a film of LaN(100) on MgO(100) was studied in ML-r2SCAN+rVV10, where its interface dipole barrier equals -0.13 eV.

Within ML-r2SCAN+rVV10, a film of BaBr2(100) on monoclinic ZrO2(11-1) is found to have an interface dipole barrier of 0.34 eV.

Within ML-r2SCAN+rVV10, Fm-3m Al(111) on R-3m LiRhO2(10-14) is found to have an interface dipole barrier of 0.35 eV.

Within ML-r2SCAN+rVV10, a film of BaBr2(001) on SiO2(100) [P43212] is found to have an interface dipole barrier of -1.89 eV.

Fm-3m NaCl(100) on I4/mmm Ba2SnO4(001) was studied in ML-r2SCAN+rVV10, where its interface dipole barrier equals 1.22 eV.

a film of cubic C(100) on Cs2SnCl6(100) was studied in ML-r2SCAN+rVV10, where its interface dipole barrier equals 0.46 eV.

Within ML-r2SCAN+rVV10, F-43m HfPdSn(110) on Pnma SrIn2O4(100) is found to have an interface dipole barrier of 0.86 eV.

a film of NaCl(110) on BeO(10-10) was studied in ML-r2SCAN+rVV10, where its interface dipole barrier equals -0.57 eV.

a film of Hf2Ge(101) on Sr3P4(100), coincidence cell 3 was studied in ML-r2SCAN+rVV10, where its interface dipole barrier equals -0.29 eV.

F-43m CuCl(111)A on P63/mmc MoSe2(0001) was studied in ML-r2SCAN+rVV10, where its interface dipole barrier equals 0.43 eV.

a film of MoO3(100) on B(10-11) was studied in ML-r2SCAN+rVV10, where its interface dipole barrier equals 1.64 eV.

Within ML-r2SCAN+rVV10, a film of CuAlS2(110) on cubic GeTe(110), coincidence cell 2 is found to have an interface dipole barrier of 0.66 eV.

a film of SrNb2O6(010) on AlGaAs2(001) [zincblende (100)], coincidence cell 2 was studied in ML-r2SCAN+rVV10, where its interface dipole barrier equals -0.95 eV.

a film of NiSi2(111) on BeS(110) was studied in ML-r2SCAN+rVV10, where its interface dipole barrier equals 0.00 eV.

Within ML-r2SCAN+rVV10, a film of Li2Se(110) on CuGaO2(01-12) is found to have an interface dipole barrier of -0.33 eV.

Within ML-r2SCAN+rVV10, Fm-3m NbN(100) on P-3m1 CaMg2Sb2(10-11) is found to have an interface dipole barrier of -0.05 eV.